Estimates from a network trained on simulations for known or invented materials (not calculations).

When orthorhombic In2 Nb1 O5 in Immm is calculated with ML-DFT (r2SCAN), the mean atomic volume is 14 Å3/atom.

When tetragonal Al1 Au1 Hf2 in P4/mmm is calculated with ML-DFT (r2SCAN), the mean atomic volume is 19 Å3/atom.

We ran ML-DFT (r2SCAN) on rhombohedral Al1 Ni3 Y2 in R-3m and found that its mean atomic volume is 16 Å3/atom.

We ran ML-DFT (r2SCAN) on tetragonal Ba2 Ni1 O3 P1 Y1 in P4/nmm and found that its mean atomic volume is 18 Å3/atom.

When tetragonal La2 Mg3 Mo4 Ru6 Ta5 in I4/mmm is calculated with ML-DFT (r2SCAN), the mean atomic volume is 18 Å3/atom.

When cubic Rb1 Si1 in P-43n is calculated with ML-DFT (r2SCAN), the mean atomic volume is 35 Å3/atom.

We ran ML-DFT (r2SCAN) on monoclinic Ca2 N4 Ti3 in C2/m and found that its mean atomic volume is 13 Å3/atom.

When CaYTe2 in P4/mmm is calculated with ML-HSEsol, the mean atomic volume is 29 Å3/atom.

When Ti4NiSb2P in P2/c is calculated with ML-DFT (r2SCAN), the mean atomic volume is 18 Å3/atom.

We ran ML-r2SCAN+rVV10 on monoclinic Cr1 F1 Ga1 O4 in C2/m and found that its mean atomic volume is 13 Å3/atom.

We ran ML-hybrid DFT (HSE06) on orthorhombic La2 O7 Si2 in Pnma and found that its mean atomic volume is 14 Å3/atom.

When rhombohedral Al1 Pd2 Sc4 Zn1 in R-3m is calculated with ML-DFT (r2SCAN), the mean atomic volume is 18 Å3/atom.

We ran ML-HSE06+D3 on monoclinic Ag1 Sb1 Se3 in C2 and found that its mean atomic volume is 26 Å3/atom.

When orthorhombic Al2 Ba2 O5 in Pbam is calculated with ML-DFT (r2SCAN), the mean atomic volume is 15 Å3/atom.

When orthorhombic Cu1 Sc1 Sr1 in Pnma is calculated with ML-DFT (r2SCAN), the mean atomic volume is 27 Å3/atom.

We ran ML-DFT (r2SCAN) on rhombohedral Ge6 Pd39 Pt4 Te2 in R-3m and found that its mean atomic volume is 15 Å3/atom.

We ran ML-DFT-PBEsol on orthorhombic B3 Mn1 W1 in Cmcm and found that its mean atomic volume is 8.4 Å3/atom.

When rhombohedral Mn3 Ni3 Si2 in R3m is calculated with ML-DFT (r2SCAN), the mean atomic volume is 12 Å3/atom.

We ran ML-DFT (r2SCAN) on triclinic Ga17 S24 in P1 and found that its mean atomic volume is 22 Å3/atom.

We ran ML-DFT (r2SCAN) on orthorhombic Cs1 I3 Mg1 in Pnma and found that its mean atomic volume is 41 Å3/atom.

We ran ML-DFT (r2SCAN) on tetragonal Al1 Pt4 Si3 Sr2 in P-4m2 and found that its mean atomic volume is 19 Å3/atom.

When monoclinic Pd1 Ti8 V2 in C2/m is calculated with ML-DFT (r2SCAN), the mean atomic volume is 16 Å3/atom.

When Sr6MgNiO2 in Fm-3m is calculated with ML-DFT (r2SCAN), the mean atomic volume is 29 Å3/atom.

When YSc2S in Cmcm is calculated with ML-r2SCAN+rVV10, the mean atomic volume is 22 Å3/atom.